Machine-learning estimates, not calculations

Task: estimate the surrogate HSE06 result for Be on Hf's site next to Lu on Hf's site in HfO2 in Pca21.
Answer: binding energy of the complex (neutral pair from neutral constituents, positive if bound) 1.37 eV